# Properties predicted by machine learning for possibly hypothetical materials

| Compound | Symmetry | Case | Functional | Remark | Charge-state transition level (+1/0) referenced to the VBM [eV] |
|---|---|---|---|---|---|
| CaSiS3 | P21/c | interstitial Ca | ML-r²SCAN with HSE06 band edges | further charges may be stable | 3.16 |
| magnesium zirconium nitride MgZrN2 | I41/amd | Nb_Zr | ML-DD-RSH-CAM | further charges may be stable | 1.70 |
| zinc oxide | P63mc | N_O | ML-r²SCAN with HSE06 band edges | further charges may be stable | 0.64 |
| BaNbSbO6 | P-31c | Mn on Nb's site | ML-HSE | further charges may be stable | 0.47 |
| ZrNiSn | F-43m | As on Sn's site | ML-r²SCAN with HSE06 band edges | further charges may be stable | 0.52 |
| CaMg3SiN4 | I41/a | Ba_Mg | ML-DD-RSH-CAM | further charges may be stable | 1.05 |
| lithium calcium arsenide LiCaAs | P-6m2 | V_As | ML-HSE | further charges may be stable | 1.38 |
| strontium dialuminate | Pmn21 | V_Al | ML-r²SCAN with HSE06 band edges | further charges may be stable | 1.63 |
| CuInGeTe4 | I-4 | Ge_In | ML-r²SCAN+rVV10 with HSE06 band edges | further charges may be stable | 0.69 |
| MgSi7P10 | P1 | Tb_Mg | ML-r²SCAN with HSE06 band edges | further charges may be stable; 4f levels left out | 1.44 |
| potassium bismuth sulfide KBiS4 | Pnna | N_S | ML-r²SCAN with HSE06 band edges | further charges may be stable | 0.63 |
| NASICON-type SrZr4(PO4)6 | - | Al_Zr | ML-HSE | further charges may be stable | 0.45 |
| lithium hexathiohypodiphosphate | P-3m1 | F_S | ML-HSE | further charges may be stable | 1.56 |
| barium antimonide Ba5Sb4 | Cmce | Se_Sb | ML-HSE | further charges may be stable | 0.41 |
| C10H22N4O10 | C2 | Al_N | ML-r²SCAN with HSE06 band edges | further charges may be stable | 2.00 |
| BeCl2 | Ibam | Al on Be's site | ML-r²SCAN+rVV10 with HSE06 band edges | further charges may be stable | 4.89 |
| Zn2AlO2N | Cmc21 | H_i | ML-HSE | further charges may be stable | 3.29 |
| lithium silver selenide Li3AgSe2 | Fm-3m | Sr_Ag | ML-r²SCAN+rVV10 with HSE06 band edges | further charges may be stable | 2.37 |
| Ca3Ti2O7 | Cmcm | Ca vacancy | ML-r²SCAN with HSE06 band edges | further charges may be stable | 1.05 |
| BaSi4O9 | P-6c2 | N on O's site | ML-HSE | further charges may be stable | 0.47 |
| ordered In0.5Al0.5N | Pna21 | C_N | ML-r²SCAN with HSE06 band edges | further charges may be stable | 0.68 |
| sodium zinc titanium sulfide Na2ZnTiS4 | I-4 | Zn_Na | ML-HSE | further charges may be stable | 2.34 |
| Ba2GeP2 | P21/c | P on Ba's site | ML-HSE | further charges may be stable | 0.51 |
| potassium silver arsenide K3Ag3As2 | R-3m | Se_As | ML-HSE | further charges may be stable | 1.61 |
| PtGeS3 | P21/c | V on Pt's site | ML-r²SCAN+rVV10 with HSE06 band edges | further charges may be stable | 0.71 |
| LiLuTi2O6 | Pnma | O vacancy | ML-DD-RSH-CAM | further charges may be stable | 4.95 |
| Mo2TiGe2S8 | P4bm | Cu_Ge | ML-r²SCAN with HSE06 band edges | further charges may be stable | 0.16 |
| InAlCO | P63mc | Cu_Al | ML-DD-RSH-CAM | further charges may be stable | 0.39 |
| BiAgPdSe3 | P212121 | Ag on Pd's site | ML-HSE | further charges may be stable | 0.43 |
| potassium cadmium oxide K2CdO2 | Pbcn | F_O | ML-HSE | further charges may be stable | 2.57 |
| Hf(TeO3)2 | P21/c | Cl_O | ML-HSE | further charges may be stable | 2.98 |
| magnesium hafnium nitride MgHfN2 | I41/amd | Tb_Mg | ML-HSE | further charges may be stable; 4f levels left out | 1.73 |